Approximate values from a learned model for known or invented materials (not calculations).

Formula & Space group & Functional & Result \\
\hline
Y₂Se₃O₁₂ & P4̄2₁m & ML-r2SCAN & max. piezo charge constant d (shear mode) 6.5 pC/N \\
AgLiPTe₄ & I4̄ & ML-r²SCAN+rVV10 & F_vib(100 K) 16.0 meV per atom \\
LaNaSeS & R3̄m & ML-r²SCAN+rVV10 shifted to the HSE06 gap & ordinary refractive index at 589 nm 2.39 \\
TiPoO4 & Pca21 & ML-r2SCAN & atomic volume 12.4 A^3/atom \\
MgTl₂Sb₂ & P6₃/mmc & ML-r2SCAN & ε″ (interband, 1.25 eV) 16.7 \\
Ba3SrCa2Si4Pd14 & P-4 & ML-r2SCAN & C12 65 GPa \\
NiPt₆Ge & Fmmm & ML-PBEsol & elastic modulus 164 GPa \\
Al21V6Mo2W4 & C2/m & ML-r2SCAN & volume-normalised absorption cross-section of a small spherical particle in water over 400–700 nm 10.4 μm²/μm³ \\